# Machine-learning estimates (not first-principles results)

[ML-DFT (r2SCAN)] ScPO₃ (space group #79): modulus of elasticity in shear = 40.1 GPa
[an ML model of a dielectric-dependent hybrid + SOC] BaHf₀.₇₅Zr₀.₂₅O₃–Na₀.₅K₀.₅SbO₃ heterointerface, pseudomorphic on LaInO₃(001) (remark: this method failed a lab check): valence-band offset (BaZr₀.₂₅Hf₀.₇₅O₃ minus K₀.₅Na₀.₅SbO₃) = -0.11 eV
[ML-DFT (r2SCAN)] (112̄0) V₄C₂AsS surface (space group #187): γ_surf = 1.83 J m-2
[ML-BEEF-vdW, on RPBE's structures] (1 3 0) Ti₃AlC surface (space group #63): BEEF-vdW oxygen adsorption energy E_ads = -2.90 eV